crystal & symmetry & method & bulk modulus [GPa] \\
\hline
Li2CdCl4 & Cmmm & ML-r2SCAN+rVV10 & 29 \\
ordered NiGa$_{0.5}$Al$_{0.5}$ & Fm-3m, no. 225 & ML-LDA & 194 \\